# Neural-network predictions for possibly hypothetical materials (not simulated directly)

ML-DFT-r2SCAN run on Zr₂Nb₆IrPt₄ (space group #174) finished: ε″ (interband, 1.25 eV) = 40.4
ML-DFT-r2SCAN run on Sr4CaYIn2Pd11 (space group P4mm) finished: ε″ (interband, 1.25 eV) = 25.0
ML-DFT-r2SCAN run on Ni4TaIn (space group C2/m) finished: ε″ (interband, 1.25 eV) = 24.0
ML-DFT-r2SCAN run on Ba5Zn4 (space group C2/m) finished: ε″ (interband, 1.25 eV) = 23.5
ML-DFT-r2SCAN run on VMnFe₅Co (space group #12) finished: ε″ (interband, 1.25 eV) = 31.3
ML-DFT-r2SCAN run on CuHfAgAu (space group #216) finished: ε″ (interband, 1.25 eV) = 19.9
ML-DFT-r2SCAN run on Sc₃MgAl₂ (space group #123) finished: ε″ (interband, 1.25 eV) = 32.6
ML-DFT-r2SCAN run on Zr9UNi2As2P4 (space group P3m1) finished: ε″ (interband, 1.25 eV) = 27.7
ML-DFT-r2SCAN run on Ca₃Al₇Cu₃Ni₅ (space group #189) finished: ε″ (interband, 1.25 eV) = 24.1
ML-DFT-r2SCAN run on Ti₆Sn₂P (space group #189) finished: ε″ (interband, 1.25 eV) = 38.3
ML-DFT-r2SCAN run on La₃Mg₄Ga₆Pd₈ (space group #65) finished: ε″ (interband, 1.25 eV) = 25.3
ML-DFT-r2SCAN run on SrNiSi (space group #198) finished: ε″ (interband, 1.25 eV) = 25.2
ML-DFT-r2SCAN run on Sr₆O₃NCl₂ (space group #12) finished: ε″ (interband, 1.25 eV) = 0.356
ML-DFT-r2SCAN run on AgV4O6 (space group P4/mmm) finished: ε″ (interband, 1.25 eV) = 7.0
ML-DFT-r2SCAN run on Ni₃GeSe₂S₂ (space group #42) finished: ε″ (interband, 1.25 eV) = 13.1
ML-DFT-r2SCAN run on Ca₃In₂Ag₄Ir₂₇ (space group #70) finished: ε″ (interband, 1.25 eV) = 48.8
ML-DFT-r2SCAN run on Zr₂Ti₄Sn₃CN₂ (space group #9) finished: ε″ (interband, 1.25 eV) = 24.8
ML-DFT-r2SCAN run on Ca₂Ta₃Ag₂Pd₁₆ (space group #15) finished: ε″ (interband, 1.25 eV) = 34.1
ML-DFT-r2SCAN run on Sc6RhAl3 (space group P21/m) finished: ε″ (interband, 1.25 eV) = 29.3
ML-DFT-r2SCAN run on Sc5Li2Te (space group I4/mcm) finished: ε″ (interband, 1.25 eV) = 23.7
ML-DFT-r2SCAN run on Ca2GaAu6Bi (space group C2/m) finished: ε″ (interband, 1.25 eV) = 35.4
ML-DFT-r2SCAN run on ZrNbCu (space group #139) finished: ε″ (interband, 1.25 eV) = 29.3
ML-DFT-r2SCAN run on Co₂Ni₉Ga (space group #123) finished: ε″ (interband, 1.25 eV) = 42.0
ML-r2SCAN+rVV10 run on Sc2YSe3 (space group P-3m1) finished: ε″ (interband, 1.25 eV) = 2.87
ML-DFT-r2SCAN run on MgAl₅Sn₂ (space group #55) finished: ε″ (interband, 1.25 eV) = 55.4
ML-DFT-r2SCAN run on Ta9Nb4NiMo4Au (space group R3m) finished: ε″ (interband, 1.25 eV) = 45.8
ML-DFT-r2SCAN run on YPtCu (space group #12) finished: ε″ (interband, 1.25 eV) = 21.4
ML-DFT-r2SCAN run on V2WRh (space group P4/mmm) finished: ε″ (interband, 1.25 eV) = 51.3
ML-r2SCAN+rVV10 run on Ca₄SbBi₂ (space group #12) finished: ε″ (interband, 1.25 eV) = 4.17
ML-r2SCAN+rVV10 run on La₆Al₂AsTe₃ (space group #12) finished: ε″ (interband, 1.25 eV) = 13.6
ML-DFT-r2SCAN run on Sc₆Ti₄Zn₂Ga₃Pd₁₀ (space group #4) finished: ε″ (interband, 1.25 eV) = 31.3
ML-DFT-r2SCAN run on HfScH4Ru6 (space group I4/mmm) finished: ε″ (interband, 1.25 eV) = 31.4